Task: estimate the ML-r²SCAN+rVV10 result for Pt2NiRb2S4 (C2/m, no. 12) (temperature: 300).
Answer: average LTC at 300 K excluding isotope scattering, from r2SCAN Boltzmann transport calculations 2.6 W/m-K

Q: What does ML-r²SCAN+rVV10 give for CuPd(110) on CaF2(111) (fluorite structure) (remark: this method failed a lab check)?
A: The work of separation W_sep is 0.5 J/m^2.

Q: What does ML-r²SCAN give for Li2Sn (P6_3/mmc, no. 194)?
A: The B0 is 33 GPa.

Q: What does ML-r²SCAN with HSE06 band edges give for Sb on the Na site (Sb(Na)) in PtNa2H6 (Fm-3m, no. 225) (remark: further charges may be stable)?
A: The transition level ε(0/+) measured from the VBM is 3.0 eV.

Task: estimate the ML-r²SCAN+rVV10 result for Mn3Fe9Ge4AsW4 (Amm2, no. 38).
Answer: predicted electronic band gap 0.0 eV

Q: What does ML-r²SCAN+rVV10 with HSE06 band edges give for tetragonal InGaAs2(001) [zincblende (100)] contacted by tetragonal RuO2(100) (remark: this method failed a lab check)?
A: The n-type barrier height is 0.5 eV.

Q: What does ML-r²SCAN give for a TaPd3/InGaP2(001) Schottky junction?
A: The interfacial energy is 0.4 J/m^2.

Task: estimate the ML-r²SCAN result for Mg2Ir2Tb (I4/mmm, no. 139) (remark: 4f levels left out).
Answer: predicted electronic band gap 0.0 eV

Task: estimate the ML-r²SCAN and HSE06 result for GdSO4·H2O (P-1, no. 2).
Answer: static relative permittivity 9

Q: What does ML-r²SCAN give for AlAgTb (P-62m, no. 189)?
A: The B0 is 83 GPa.

Task: estimate the ML-r²SCAN+rVV10 result for cubic YZn(110)/orthorhombic LaBO3(100) (remark: this method failed a lab check).
Answer: work of separation W_sep 1.5 J/m^2

Task: estimate the ML-r²SCAN+rVV10 with HSE06 band edges result for a Te-on-B antisite defect (Te(B)) in BSb3Te6 (R-3m, no. 166) (in the growth that favours it most) (remark: further charges may be stable).
Answer: formation energy with the Fermi level at midgap 1.2 eV